Y3ZnIn2 (P-3m1)
functional: ML-r2SCAN meta-GGA
plasma frequency: 2.9 eV

α-Ta(110)/cubic Fe(111) interface
functional: ML-r2SCAN+rVV10
remark: this method failed a lab check
work of separation: 4.6 J/m²

VRh3 on GaSb(110)
functional: ML-r2SCAN meta-GGA
interface energy: 0.3 J/m²

amorphous MgO–ZnO–B2O3 (84.5 mol% MgO, 12.4 mol% ZnO, 3.1 mol% B2O3)
functional: ML-r2SCAN+rVV10
remark: a learned potential made the glass
formation energy: -2.7 eV/atom

Fe3O2F5 (P21/c)
functional: ML-r2SCAN+U
energy of formation: -2.3 eV/atom

interface of InxGa1−xP (x = 0.875) with Al0.4375Ga0.5625As0.625P0.375 on GaAs(001)
functional: ML-HSE06 + SOC
remark: this method failed a lab check
hole barrier from the first layer into the second: 0.0 eV

amorphous Ca46La33Ti21 (at.%)
functional: ML-r2SCAN meta-GGA
remark: a learned potential made the glass
formation energy: 0.2 eV/atom

BaNi2Ge2 (No. 63)
functional: ML-r2SCAN meta-GGA
phonon-limited resistivity at 300 K: 33 μΩ cm